Estimated by a model fitted to DFT

{"formula": "LaAlO3", "sg": "R-3c", "case": "interstitial vanadium diffusion, rhombohedral, doubly positive", "xc": "ML-predicted DFT-HSE06", "migration barrier [eV]": 1.94}
{"formula": "Si", "sg": "Fd-3m", "case": "Ag_Si with a neighbouring V_Si [0], diamond-cubic", "xc": "ML-predicted r2SCAN", "long-range migration barrier [eV]": 1.42}